# Estimates from a network trained on simulations for materials that may not exist (not calculations)

ML-r²SCAN gives Ba₃Ca₃Hf₂Ru₂O₁₈ (P3m1) a mean electron mass of 4.4 m_e.

ML-HSE06 + SOC gives the InP₀.₆₂₅As₀.₃₇₅/InSb₀.₄₃₇₅P₀.₅₆₂₅ heterojunction, strained to InP₀.₅₆₂₅Sb₀.₄₃₇₅ (110) (remark: this method failed a lab check) a hole barrier from the first layer into the second of -0.30 eV.

ML-r²SCAN predicts that crystalline NbVN2 on amorphous HfO2 (remark: a learned potential made the glass; this method failed a lab check) has an effective work function of 3.80 eV.

ML-HSE06 predicts that Mg₁₁GeP₈ (P3̄m1) has a predicted band gap of 1.26 eV.

ML-r²SCAN+rVV10 predicts that Sb(0001)/Ta₂O₅(100) (B-type pentoxide structure) (remark: this method failed a lab check) has a work of separation of 0.32 J/m².

ML-r²SCAN gives Ti₃IrO₈ (C222) an electronic permittivity of 7.87.

an ML model of a learned potential gives amorphous As14Si13Ge14S43Se16 a density of 2.81 g/cm³.

an ML model of the study of adsorption in HSE06+D4 (starting from r²SCAN's structures) predicts that the (112) face of CuNiO₃ (Pnma) has an adsorption energy of CO by HSE06+D4 of -1.39 eV.

ML-r²SCAN gives YRhPdSi₂ (I4̄m2) a predicted band gap of 0.00 eV.

ML-HSE06 + SOC gives GaAs0.6875P0.3125/In0.375Ga0.625As0.8125P0.1875 on InP(001) (remark: this method failed a lab check) a hole barrier from the first layer into the second of 0.11 eV.

ML-r²SCAN+rVV10 gives ZnSnAs₂(110)/TiC(100) (remark: this method failed a lab check) a work of separation of 1.09 J/m².

ML-r²SCAN+rVV10 with HSE06 band edges predicts that a LuVO₄(100)/Si(111) heterostructure has a valence offset (film less substrate) of -3.62 eV.

ML-HSE06 gives titanium replacing tantalum (TiTa) in Li₇TaO₆ (R3) (remark: further charges may be stable) a transition level above valence band (+1/0) of 0.99 eV.

ML-HSE06 gives a beryllium antisite on the sulfur site (BeS) in Mg₄BeS₅ (I4̄m2) (remark: further charges may be stable) a transition level above valence band (0/-1) of 3.84 eV.

ML-r²SCAN+rVV10 gives amorphous As₁₈Te₅₉Se₂₃ (remark: a learned potential made the glass) a Young's modulus of 17.8 GPa.

ML-r²SCAN+rVV10 predicts that amorphous 82.1SiO₂-15.4ZrO₂-2.6B₂O₃ (mol%) (remark: a learned potential made the glass) has a formation energy of -3.03 eV/atom.

ML-r²SCAN+rVV10 predicts that MnSb(101̄0)/SrCO₃(100) (remark: this method failed a lab check) has a work of separation of 0.41 J/m².

ML-r²SCAN gives MnTi3O7 (P-1) a predicted band gap of 1.22 eV.

ML-r²SCAN gives the a-ZrO₂–Cu interface (remark: a learned potential made the glass) a unrelaxed work of separation of 1.18 J/m².

ML-r²SCAN predicts that V2AlC on InAs(001) has an interface energy of 0.64 J/m².

ML-r²SCAN predicts that Sr2(BO3)Br (P1) has a predicted band gap of 4.56 eV.

an ML model of a dielectric-dependent hybrid + SOC gives the β-Ga₂O₃/β-Ga₀.₇₅Al₁.₂₅O₃ heterojunction, strained to β-Ga₂O₃ (001) (remark: this method failed a lab check) a hole barrier from the first layer into the second of 0.19 eV.

ML-r²SCAN+rVV10 gives a single Sb ↔ Pt site swap in BaPtSb (P2₁3) (charge: 0) an energy to exchange two nearby atoms of 2.22 eV.

ML-r²SCAN predicts that ZnGa₂O₄ (Fd3̄m) has a mean linear thermal expansion at 300 K of 6.6 ppm/K.

ML-RPBE gives the (101̄4) face of Co₂Ni₂AlSi₆ (R3m) an adsorption energy of O by RPBE of -0.50 eV.

ML-r²SCAN gives Pb2As3O6Cl (P21/m) an electronic permittivity of 4.21.

ML-r²SCAN+rVV10 predicts that Ima2 Ba2In2O5(100) on Ibam SiSe2(110) (remark: this method failed a lab check) has a work of separation of 0.56 J/m².

ML-r²SCAN+rVV10 with HSE06 band edges predicts that a cadmium antisite on the zinc site (CdZn) in Cd₃ZnSe₄ (P4̄3m) (growth conditions giving the lowest defect formation energy) (remark: further charges may be stable) has a formation energy with Fermi level in mid gap of -0.05 eV.

ML-r²SCAN+rVV10 predicts that amorphous 65TeO₂-35TiO₂ (mol%) (remark: a learned potential made the glass) has a formation energy of -1.84 eV/atom.

ML-r²SCAN+rVV10 gives Ta₃NbRuSe₉ (Imm2) a predicted band gap of 0.00 eV.

ML-r²SCAN with HSE06 band edges gives an antimony self-interstitial (Sbᵢ) in Sr₂Sb₂O₇ (Imma) (remark: further charges may be stable) a transition level above valence band (+1/0) of 3.33 eV.

ML-r²SCAN with HSE06 band edges gives Se on Ge's site in Ge5Si11 (Cm) (in the growth that favours it most) (remark: further charges may be stable) a formation energy with Fermi level in mid gap of 1.88 eV.